Rough figures, taken from calculations and perturbed at random

Task: estimate the approximate hybrid DFT (HSE06) result for Mn on Ga's site next to interstitial Ga in wurtzite GaN (space group P63mc) (remark: Mn_Ga–Ga_i(+1) has rearranged away from the named sites; Mn_Ga–Ga_i(0) has rearranged away from the named sites; at or just beyond a band edge in HSE06).
Answer: (0/+) thermodynamic transition level above the valence band edge 3.8 eV

Q: What does approximate hybrid DFT (HSE06) give for the F<sub>O</sub>-C<sub>O</sub> complex in bixbyite In<sub>2</sub>O<sub>3</sub>?
A: The (-/+) thermodynamic transition level above the valence band edge is 2.68 eV.

Task: estimate the approximate hybrid DFT (HSE06) result for Al on Si's site next to Al on Si's site in Si2N2O (space group Cmc21).
Answer: (-/0) thermodynamic transition level above the valence band edge 0.63 eV

Q: What does approximate hybrid DFT (HSE06) give for C on Al's site next to C on O's site in alpha-Al2O3 (space group R-3c) (remark: the host may rearrange around C_Al–C_O(+7); C_Al–C_O(+7) may not be converged; C_Al–C_O(+5) may not be converged; the host may rearrange around C_Al–C_O(+5); a level of C_Al–C_O may be missing)?
A: The (5+/7+) thermodynamic transition level above the valence band edge is 0.48 eV.

Task: estimate the approximate hybrid DFT (HSE06) result for the N<sub>O</sub>-N<sub>O</sub> complex in o-HfO<sub>2</sub> (space group Pca2<sub>1</sub>, no. 29).
Answer: (2+/3+) thermodynamic transition level above the valence band edge 1.91 eV

Task: estimate the approximate hybrid DFT (HSE06) result for the Si<sub>N</sub>-O<sub>N</sub> complex in β-Si<sub>3</sub>N<sub>4</sub> (remark: some electrons of O_N–Si_N(-4) may be the host's own; O_N–Si_N(-4) may not be converged).
Answer: (4-/2-) thermodynamic transition level above the valence band edge 5.04 eV

Q: What does approximate hybrid DFT (HSE06) give for Au on Si's site next to interstitial vanadium (V, which isn't a vacancy) in diamond cubic Si (space group Fd-3m)?
A: The (-/0) thermodynamic transition level above the valence band edge is 0.85 eV.

Q: What does approximate hybrid DFT (HSE06) give for C on O's site next to Ca on Zr's site in monoclinic ZrO2 (space group P21/c)?
A: The (2-/-) thermodynamic transition level above the valence band edge is 3.45 eV.